Estimates, from a fitted model

# ML-estimated energy gap [eV]; ML-estimated formation enthalpy [eV/atom]; ML-estimated Young's modulus [GPa]; ML-estimated mean atomic volume [Å³ per atom]
ZnCu<sub>2</sub>Ge<sub>0.7</sub>Si<sub>0.3</sub>Te<sub>4</sub> = 0.84 -0.26 62 26
Sn<sub>0.95</sub>Cr<sub>0.05</sub>S<sub>2</sub> = 1.92 -0.53 52 23
RbSb<sub>0.96</sub>Sc<sub>0.04</sub>Te<sub>2</sub> = 0.51 -0.59 28.7 38
Cu1.94Li0.06SnS3 = 1.08 -0.44 67 20
Sn<sub>0.99</sub>Fe<sub>0.01</sub>S<sub>2</sub> = 2.16 -0.52 51 23
Ga<sub>0.995</sub>Ge<sub>0.005</sub>Se = 2.11 -0.9 47.3 24
Rb<sub>2</sub>SeBr<sub>6</sub> = 2.05 -1.0 19.9 32
KEuSe2 = 1.49 -1.8 45.6 30
RbCu<sub>2</sub>GaCl<sub>2</sub>O<sub>3</sub> = 2.62 -1.5 42.9 19.1
SnTe0.9Se0.1 = 0.22 -0.31 58 31
Fe<sub>0.97</sub>Ni<sub>0.03</sub>BiO<sub>3</sub> = 2.27 -1.5 106 12.9
LaCuZnS<sub>3</sub> = 2.24 -1.4 86 20
EuIn<sub>2</sub>GeTe<sub>6</sub> = 0.98 -0.64 34.9 33
Al2CuS4 = 1.47 -1.1 86 17.8
H<sub>3</sub>PbCCl<sub>3</sub> = 3.77 -0.57 17.9 18.1
Sr2C(NF)2 = 4.87 -2.3 47.7 16.7